At the ML-r2SCAN level, the Hf3Mg/Al2O3 interface, with 7 interfacial O atoms per nm² (remark: a learned potential made the glass; this method failed a lab check) shows an EWF of 3.32 eV.

At the ML-r2SCAN level, LuZr on amorphous HfSiO4 (remark: a learned potential made the glass; this method failed a lab check) shows an EWF of 3.73 eV.

At the ML-r2SCAN level, CrFe on amorphous SiO2 (remark: a learned potential made the glass; this method failed a lab check) shows an EWF of 4.13 eV.

At the ML-r2SCAN level, the crystalline NbTaN2/HfO2 interface (remark: a learned potential made the glass; this method failed a lab check) shows an EWF of 4.49 eV.